README: all listed values are machine-learned estimates of what the stated method would give and should not be cited as calculations or measurements. Some random noise has been added.

For the Ca(111)/Al-ended Ti2AlC(0001) (211 MAX type) junction incorporating a sheet density of 4.1e14 Mg atoms per cm² (remark: not checked against measurements), the relaxed work of adhesion expected from ML-predicted r2SCAN meta-GGA is about 1.4 J/m².
Estimated relaxed film-substrate work of separation for the interface between Hf(0001) and Pd2Si(11-21) (Fe2P type) containing a sheet density of 8.5e14 N atoms per cm² (remark: not checked against measurements) (ML-predicted r2SCAN meta-GGA): 1.41 J/m².
Note on the interface between Ag(001) and Pd2Si(11-21) (Fe2P type) containing Mn impurities at 3.8e14 cm⁻² (remark: not checked against measurements): relaxed separation work (lower of the values for leaving the impurity on the film or on the substrate) with ML-predicted r2SCAN meta-GGA is about 2.00 J/m².
As for the Ga(010)-on-TaB(111) (CrB type) interface carrying 8.6 atoms of F per square nanometre (remark: this method has passed no lab check, and failed one on pairs that react), the work of separation (relaxed separated slabs minus the joined interface, per unit area, with the impurity on its preferred side) with ML-predicted r²SCAN+rVV10 comes out at 1.35 J/m².
